## Ag$_{6}$RhRu [I4/mmm, No. 139]
ML-r2SCAN results
lowest plasmon energy ħω_pl: 10 eV

## Y$_{5}$Si$_{3}$GeAu [I4/mmm, No. 139]
ML-r2SCAN results
lowest plasmon energy ħω_pl: 14 eV

## Zr$_{2}$Ir$_{2}$Al [P4/mbm, No. 127]
ML-r2SCAN results
lowest plasmon energy ħω_pl: 16 eV

## Sr2AuGe2 [C2/m]
ML-r2SCAN results
lowest plasmon energy ħω_pl: 12 eV

## Sr$_{6}$RhN [C2/m, No. 12]
ML-r2SCAN+rVV10 results
lowest plasmon energy ħω_pl: 6 eV

## Mn6Ga5Ir4Pd5Au6 [P63/mmc]
ML-r2SCAN results
lowest plasmon energy ħω_pl: 15 eV

## Pt$_{3}$P [P6$_{3}$22, No. 182]
ML-r2SCAN results
lowest plasmon energy ħω_pl: 21 eV

## HfZrAs$_{8}$Ru$_{6}$ [P$\bar{1}$, No. 2]
ML-r2SCAN results
lowest plasmon energy ħω_pl: 21 eV

## LiTiMnGe2Rh2 [P-4m2]
ML-r2SCAN results
lowest plasmon energy ħω_pl: 18 eV

## YAsC$_{2}$ [P4/nmm, No. 129]
ML-r2SCAN results
lowest plasmon energy ħω_pl: 16 eV

## La2Ni4SiGe3 [P-4m2]
ML-r2SCAN results
lowest plasmon energy ħω_pl: 15 eV

## LaPr$_{4}$Ga [P4/mmm, No. 123]
ML-r2SCAN results
lowest plasmon energy ħω_pl: 11 eV

## Ba$_{3}$RuP$_{3}$ [P$\bar{1}$, No. 2]
ML-r2SCAN results
lowest plasmon energy ħω_pl: 12 eV

## SrLa2Au6 [P6/mmm]
ML-r2SCAN results
lowest plasmon energy ħω_pl: 10 eV

## Pd$_{2}$AgZn$_{4}$ [R$\bar{3}$m, No. 166]
ML-r2SCAN results
lowest plasmon energy ħω_pl: 11 eV

## Ca8Zn4In5Ga4Ni2 [P63/mmc]
ML-r2SCAN results
lowest plasmon energy ħω_pl: 12 eV